Output of a DFT surrogate for materials that may not exist (not calculations):

ML-PBEsol run on AgSbTe4 (Cmcm) finished: bulk modulus K = 45.4 GPa
ML-r2SCAN run on Co8SiGeP6 (No. 6) finished: bulk modulus K = 205 GPa
ML-r2SCAN run on RbTa4O6 (No. 123) finished: bulk modulus K = 218 GPa
ML-r2SCAN run on Hf2Ti4V5Ni8Ge4 (No. 111) finished: bulk modulus K = 171 GPa